Surrogate-model predictions for known or invented materials (not calculations).

an ML model of a dielectric-dependent hybrid+SOC predicts that BaTiO3/PbSnO3 on NdScO3(001) (remark: this method failed a lab check) has a valence band lineup (BaTiO$_{3}$ measured from PbSnO$_{3}$) of -0.24 eV.

ML-r2SCAN with HSE06 band edges gives interstitial H in LaGaO3 [R-3c] (in the growth that favours it most) (remark: further charges may be stable) a formation energy (E$_{F}$ = E$_{g}$/2) of 1.53 eV.

ML-DFT-r2SCAN predicts that an Al$_{3}$Cd gate on amorphous ZrO$_{2}$ (remark: a learned potential made the glass; this method failed a lab check) has a Φ$_{m}$,eff of 3.60 eV.

ML-DFT-r2SCAN predicts that TaSi2 on CdZnTe2(110) has a specific interfacial energy of 1.62 J m⁻².

ML-DFT-r2SCAN gives YTiO$_{2}$N [I2$_{1}$2$_{1}$2$_{1}$, #24] (remark: without LO-TO splitting) an ω$_{max}$(Γ) of 808 1/cm.

ML-r2SCAN+U predicts that Li4Ni3Ti3O7(TeO6)(TeO3) [Cm] has a B$_{0}$ of 111 GPa.

ML-r2SCAN+rVV10 gives TiN(001) on HfO$_{2}$(001) (tetragonal zirconia type) (remark: this method failed a lab check) an interfacial work of separation of 1.13 J m⁻².

ML-DFT-PBEsol predicts that Er$_{2}$Ir$_{5}$B$_{4}$ [Fmmm, #69] has a rigidity modulus of 120 GPa.

ML-r2SCAN+rVV10 gives monolayer HfSe$_{2}$ supported on Cd(10$\bar{1}$0) a work of separation without relaxation of 0.43 J m⁻².

ML-DFT-HSE06 gives ZnTeSe$_{6}$O$_{11}$F$_{8}$ [Ccce, #68] a predicted VBM–CBM gap of 4.71 eV.

ML-DFT-r2SCAN gives Sr$_{7}$VFeP$_{7}$Pd$_{21}$ [C222, #21] a ħω_p of 2.07 eV.

ML-r2SCAN+rVV10 predicts that As-Te-W-Se glass (37 at.% Te, 15 at.% W and 9 at.% Se, balance As) (remark: a learned potential made the glass) has an elastic modulus of 26.5 GPa.